Estimates, from a fitted model

# ML-estimated Debye characteristic temperature [kelvin]; ML-estimated compression modulus [GPa]; ML-estimated enthalpy of formation [eV/atom]
MgMn$_5$ 404 95 -0.02
Ir$_2$LaC$_2$ 300 181 -0.46
Li$_{0.88}$Nb$_3$ON$_3$ 459 232 -1.51
AlPtTa 314 197 -0.75
SmCsTe$_2$ 160 27.7 -1.62
Tb$_{0.96}$Y$_{0.04}$ 174 39.6 -0.07
Cu$_4$AgHf 300 151 -0.15
LiEuC4O8 356 41.8 -1.87
SrYbAlSiC6 419 98 -0.25
ErZn2 [P63/mmc] 279 73 -0.44
Sc2CoB2Rh5 398 209 -0.73
GdFeTe$_3$Cu [Cmcm, orthorhombic] 185 40.8 -0.74
BaAgAsO$_4$ [Pnma, orthorhombic] 268 64 -1.92
Pd$_2$BaSb$_2$ 221 66 -0.84
Zn2SiS4 340 60 -0.97
Nb$_{0.2}$Rh$_{0.8}$ 435 264 -0.35